Predictions of a model fitted to DFT (not simulated directly).

Formula & Method & Remark & Result \\
\hline
β-Al1.25In0.25Ga0.5O3/β-In0.5Ga1.5O3 on β-AlGaO3(−201) & an ML model of a dielectric-dependent hybrid + SOC & this method failed a lab check & hole barrier from β-Al1.25In0.25Ga0.5O3 into β-In0.5Ga1.5O3 -0.5 eV \\
PbSn0.25Hf0.75O3–Ag0.5K0.5TaO3 heterointerface on SrTiO3(001) & an ML model of a dielectric-dependent hybrid + SOC & this method failed a lab check & hole barrier from PbHf0.75Sn0.25O3 into K0.5Ag0.5TaO3 0.6 eV \\
LaGa0.5Al0.5O3–NaSb0.5Ta0.5O3 heterointerface on LiAsO3(001) & an ML model of a dielectric-dependent hybrid + SOC & this method failed a lab check & hole barrier from LaAl0.5Ga0.5O3 into NaTa0.5Sb0.5O3 0.7 eV \\
SrSn0.75Hf0.25O3–SrSnO3 heterointerface on SrSnO3(001) & an ML model of a dielectric-dependent hybrid + SOC & this method failed a lab check & hole barrier from SrHf0.25Sn0.75O3 into SrSnO3 0.0 eV \\
KSb0.25Ta0.75O3–NaNb0.5Ta0.5O3 heterointerface on PbZr0.5Hf0.5O3(001) & an ML model of a dielectric-dependent hybrid + SOC & this method failed a lab check & hole barrier from KTa0.75Sb0.25O3 into NaTa0.5Nb0.5O3 -0.2 eV \\
β-In0.25Al0.75GaO3–β-In0.5Al1.5O3 heterointerface on β-Al0.75In0.5Ga0.75O3(001) & an ML model of a dielectric-dependent hybrid + SOC & this method failed a lab check & hole barrier from β-Al0.75In0.25GaO3 into β-Al1.5In0.5O3 0.3 eV \\
β-Ga0.5Al1.5O3–β-AlGa0.75In0.25O3 heterointerface on β-Al0.5Ga1.5O3(001) & an ML model of a dielectric-dependent hybrid + SOC & this method failed a lab check & hole barrier from β-Al1.5Ga0.5O3 into β-AlIn0.25Ga0.75O3 -0.2 eV \\
Pb0.5Ca0.5TiO3–PbSn0.5Hf0.5O3 heterointerface on PbZrO3(001) & an ML model of a dielectric-dependent hybrid + SOC & this method failed a lab check & hole barrier from Ca0.5Pb0.5TiO3 into PbHf0.5Sn0.5O3 0.5 eV \\
β-Ga1.25Al0.75O3–β-Ga0.75Al1.25O3 heterointerface on β-Ga2O3(001) & an ML model of a dielectric-dependent hybrid + SOC & this method failed a lab check & hole barrier from β-Al0.75Ga1.25O3 into β-Al1.25Ga0.75O3 0.1 eV \\
Pb0.5Ba0.5SnO3–BaTi0.75Hf0.25O3 heterointerface on Ba0.5Ca0.5Zr0.25Hf0.75O3(001) & an ML model of a dielectric-dependent hybrid + SOC & this method failed a lab check & hole barrier from Ba0.5Pb0.5SnO3 into BaHf0.25Ti0.75O3 -0.1 eV \\
PbTi0.75Zr0.25O3–PbTiO3 heterointerface on Ba0.5Pb0.5TiO3(001) & an ML model of a dielectric-dependent hybrid + SOC & this method failed a lab check & hole barrier from PbZr0.25Ti0.75O3 into PbTiO3 -0.1 eV \\
β-Al0.5In0.25Ga1.25O3/β-AlGaO3 on β-Al0.25Ga1.75O3(010) & an ML model of a dielectric-dependent hybrid + SOC & this method failed a lab check & hole barrier from β-Al0.5In0.25Ga1.25O3 into β-AlGaO3 0.1 eV \\
Sr0.5Pb0.5Ti0.75Ge0.25O3–SrSnO3 heterointerface on SrTiO3(001) & an ML model of a dielectric-dependent hybrid + SOC & this method failed a lab check & hole barrier from Sr0.5Pb0.5Ti0.75Ge0.25O3 into SrSnO3 1.8 eV \\
PbSnO3–NaSb0.25Nb0.75O3 heterointerface on SrSnO3(001) & an ML model of a dielectric-dependent hybrid + SOC & this method failed a lab check & hole barrier from PbSnO3 into NaNb0.75Sb0.25O3 0.6 eV \\
BiScO3/CaHfO3 on SrSn0.5Ti0.5O3(001) & an ML model of a dielectric-dependent hybrid + SOC & this method failed a lab check & hole barrier from BiScO3 into CaHfO3 1.2 eV \\
AgNbO3–Bi0.5La0.5GaO3 heterointerface on KTaO3(001) & an ML model of a dielectric-dependent hybrid + SOC & this method failed a lab check & hole barrier from AgNbO3 into La0.5Bi0.5GaO3 0.2 eV \\
β-Ga1.5In0.5O3–β-Ga1.75Al0.25O3 heterointerface on β-Ga2O3(010) & an ML model of a dielectric-dependent hybrid + SOC & this method failed a lab check & hole barrier from β-In0.5Ga1.5O3 into β-Al0.25Ga1.75O3 0.0 eV \\
BaTiO3–Y0.5La0.5ScO3 heterointerface on PrScO3(001) & an ML model of a dielectric-dependent hybrid + SOC & this method failed a lab check & hole barrier from BaTiO3 into La0.5Y0.5ScO3 0.4 eV \\
AgNb0.25Ta0.75O3–BiSc0.75Al0.25O3 heterointerface on AgNbO3(001) & an ML model of a dielectric-dependent hybrid + SOC & this method failed a lab check & hole barrier from AgTa0.75Nb0.25O3 into BiAl0.25Sc0.75O3 -0.2 eV \\
BiGaO3–LaIn0.5Al0.5O3 heterointerface on PbHf0.75Sn0.25O3(001) & an ML model of a dielectric-dependent hybrid + SOC & this method failed a lab check & hole barrier from BiGaO3 into LaAl0.5In0.5O3 0.9 eV \\
KTaO3–Ag0.5Na0.5SbO3 heterointerface on LaScO3(001) & an ML model of a dielectric-dependent hybrid + SOC & this method failed a lab check & hole barrier from KTaO3 into Na0.5Ag0.5SbO3 -0.6 eV \\
La0.5Y0.5Al0.5Sc0.5O3–SrZrO3 heterointerface on SrTiO3(001) & an ML model of a dielectric-dependent hybrid + SOC & this method failed a lab check & hole barrier from La0.5Y0.5Al0.5Sc0.5O3 into SrZrO3 0.4 eV \\
β-Ga0.75Al1.25O3–β-Ga2O3 heterointerface on β-Ga2O3(−201) & an ML model of a dielectric-dependent hybrid + SOC & this method failed a lab check & hole barrier from β-Al1.25Ga0.75O3 into β-Ga2O3 -0.3 eV \\
β-Ga1.75In0.25O3–β-Al1.25In0.25Ga0.5O3 heterointerface on β-Al0.75In0.25GaO3(010) & an ML model of a dielectric-dependent hybrid + SOC & this method failed a lab check & hole barrier from β-In0.25Ga1.75O3 into β-Al1.25In0.25Ga0.5O3 0.1 eV \\
Na0.5K0.5SbO3–CaSnO3 heterointerface on PbTiO3(001) & an ML model of a dielectric-dependent hybrid + SOC & this method failed a lab check & hole barrier from K0.5Na0.5SbO3 into CaSnO3 0.1 eV \\
β-In0.25Al0.75GaO3–β-Ga0.75Al1.25O3 heterointerface on β-Al0.5In0.25Ga1.25O3(010) & an ML model of a dielectric-dependent hybrid + SOC & this method failed a lab check & hole barrier from β-Al0.75In0.25GaO3 into β-Al1.25Ga0.75O3 0.1 eV \\
KSb0.25Ta0.75O3–Bi0.5La0.5ScO3 heterointerface on Ba0.5Sr0.5Sn0.25Ti0.75O3(001) & an ML model of a dielectric-dependent hybrid + SOC & this method failed a lab check & hole barrier from KTa0.75Sb0.25O3 into La0.5Bi0.5ScO3 -1.3 eV \\
β-In0.25Al0.75GaO3–β-Ga1.5Al0.5O3 heterointerface on β-Al1.25In0.25Ga0.5O3(−201) & an ML model of a dielectric-dependent hybrid + SOC & this method failed a lab check & hole barrier from β-Al0.75In0.25GaO3 into β-Al0.5Ga1.5O3 0.1 eV \\
β-Ga2O3/β-AlGaO3 on β-Al1.5In0.25Ga0.25O3(001) & an ML model of a dielectric-dependent hybrid + SOC & this method failed a lab check & hole barrier from β-Ga2O3 into β-AlGaO3 0.1 eV \\
PbZr0.25Hf0.75O3/KTaO3 on KTaO3(001) & an ML model of a dielectric-dependent hybrid + SOC & this method failed a lab check & hole barrier from PbZr0.25Hf0.75O3 into KTaO3 0.9 eV \\
BaTi0.25Hf0.75O3–BiAlO3 heterointerface on AgTa0.25Nb0.75O3(001) & an ML model of a dielectric-dependent hybrid + SOC & this method failed a lab check & hole barrier from BaHf0.75Ti0.25O3 into BiAlO3 -0.8 eV \\
Pb0.5Sr0.5SnO3–KTaO3 heterointerface on YScO3(001) & an ML model of a dielectric-dependent hybrid + SOC & this method failed a lab check & hole barrier from Sr0.5Pb0.5SnO3 into KTaO3 0.7 eV \\